The numbers that follow are not calculations or measurements: all are machine-learned estimates of what the specified method would give. Some random noise has been added.

Using ML-estimated r²SCAN+rVV10, we find that the impurity-modified work of separation for Cu(111) deposited over 0.60 ML of chlorine on BaO-terminated BaZrO3(001) (remark: this method failed a lab check: a work of adhesion's change between two substrates) is about 0.8 J m-2.
Note on a single hafnium adatom paired with an added hydrogen atom on top of the layer at nearest-neighbour distance in 1L WS2: pairing energy (isolated neutral defects minus neutral pair, positive if bound) with ML-estimated DFT-HSE06 is 1.6 eV.
The short answer is that the ML-estimated DFT-HSE06 binding energy for neutral pair from neutral constituents (isolated defects minus complex) for the Ca-Ti pair (Ca_C–Ti_i) in C (Fd-3m) is 7.38 eV.
If you need the work of separation (relaxed separated slabs minus the joined interface, per unit area, with the impurity on its preferred side) for Bi(0001) on W-terminated WC(0001) with 6.8e14 nitrogen atoms per square centimetre where the two meet (remark: this method has passed no lab check, and failed one on pairs that react), ML-estimated r²SCAN+rVV10 gives 0.89 J m-2.
Method: ML-estimated DFT-HSE06; property: Eb (energy cost of separating the pair) for neutral pair from neutral constituents; structure: the S_{Ge}–N_{i} pair in zinc-blende Si0.5Ge0.5 (F-43m, chemically ordered alloy); value: 2.0 eV.
The ML-estimated DFT-r2SCAN value of the interfacial dopant segregation energy for selenium on a host lattice site at the junction of Y and Si(111) (remark: an idealized interface) is about -5.0 eV.
System: the selenium-on-Si substitution at the ErSi/Si(110) interface (remark: an idealized interface); functional: ML-estimated DFT-r2SCAN; segregation energy (best interface site versus semiconductor bulk, negative values favour pile-up): about -1.9 eV.
Using ML-estimated DFT-r2SCAN, we find that the segregation energy per atom (most stable interface position minus a position inside the semiconductor) for substitutional tin placed at the Re-on-Si(110) interface (remark: an idealized interface) is -0.3 eV.
The ML-estimated DFT-r2SCAN data give the minimum segregation energy (interface minus semiconductor interior, at the most favourable site) for the germanium-on-Si substitution at the junction of LaGe (relaxed from COD 7222537) and Si(111) (remark: an idealized interface) as -0.42 eV.
The table lists the ML-estimated DFT-HSE06 binding energy Eb (energy cost of separating the pair) for neutral defects for the Zn_Ce-Feᵢ associate in fluorite ceria as 5.04 eV.
ML-estimated DFT-HSE06 binding energy E_b (> 0 is attractive) for neutral pair from neutral constituents for the As–Hf complex (As_Ge–Hf_i) in zinc-blende GeSi (an ordered alloy): about 0.56 eV.
Going by ML-estimated DFT-HSE06, the interstitial-to-cluster binding energy for a single Mg3V defect in diamond-cubic Ge (Fd-3m) with one chromium atom in an interstitial position attached (remark: all defects neutral) should be 2.4 eV.
Method: ML-estimated DFT-r2SCAN; property: solute segregation energy (energy with the dopant at its preferred interface site less that with it in the semiconductor); structure: the Pd_i defect in the interfacial region of VSn2/Ge(111) (remark: an idealized interface); value: -1.73 eV.
The ML-estimated DFT-HSE06 result for the pairing energy (> 0 is attractive) for neutral defects of La_Ge-Re_Ge in diamond-cubic germanium is about 2.0 eV.
In the ML-estimated DFT-HSE06 description of a P atom occupying a Se lattice site paired with Cu in an interstitial position (P_Se–Cu_i) in 2H-WSe2 (P63/mmc), the complex binding energy (energy released on pairing) for neutral defects is 2.13 eV.
